Output of a DFT surrogate for materials that may not exist.

With ML-r2SCAN, we obtain for Ti2AuIrN2 in Pmmm a unscreened plasma energy of free electrons of 4.36 eV. Calculations on CoRuP2 in P2/m with ML-r2SCAN yield a unscreened plasma energy of free electrons of 3.48 eV. With ML-r2SCAN, we obtain for Ti2Ir2Pt2P3 in I-4m2 a unscreened plasma energy of free electrons of 2.27 eV. Calculations on BeCu3AgSn2Sb3 in C2/m with ML-r2SCAN yield a unscreened plasma energy of free electrons of 4.51 eV. With ML-r2SCAN, we obtain for NbNi14Al in P4/mmm a unscreened plasma energy of free electrons of 3.12 eV. Calculations on Sc8Rh7Te2 in P4mm with ML-r2SCAN yield a unscreened plasma energy of free electrons of 3.02 eV. With ML-r2SCAN, we obtain for CaFe2P2 in I4/mmm a unscreened plasma energy of free electrons of 1.72 eV. With ML-r2SCAN, we obtain for MgCu11Ge in C2/m a unscreened plasma energy of free electrons of 6.01 eV.